According to ML-r2SCAN, Y2FeAl2 (Immm) has a log moment slope with log volume of 0.7.